| formula | space group | method | modulus of elasticity in shear [GPa] |
|---|---|---|---|
| AlCa₂SbN₄ | No. 13 | ML-r2SCAN+rVV10 | 102 |
| CuPdNi | No. 129 | ML-r²SCAN | 64 |